| Compound | Space group | Theory | Result |
|---|---|---|---|
| LiSr2Fe2N3 | C2/c | ML-HSE06 hybrid DFT | optical dielectric constant 6.72 |
| K8Ga7Ge8BSe32 | P1 | ML-r2SCAN and r2SCAN+rVV10 | optical dielectric constant 5.43 |
| GaSiO3 | I4_1/a | ML-r2SCAN meta-GGA | optical dielectric constant 2.74 |
| SrSn3O4 | P-62c | ML-r2SCAN meta-GGA | optical dielectric constant 5.67 |
| LaMgBTe4 | I-4 | ML-r2SCAN meta-GGA | optical dielectric constant calculated with r2SCAN 8.8 |
| Na2Gd2Zn3SnO9 | P-1 | ML-HSE06 hybrid DFT | optical dielectric constant 3.50 |
| MoAs4RuWS4 | Immm | ML-HSE06 hybrid DFT | optical dielectric constant 13.8 |
| PbGe2Te3 | P3m1 | ML-r2SCAN meta-GGA | optical dielectric constant calculated with r2SCAN 30.9 |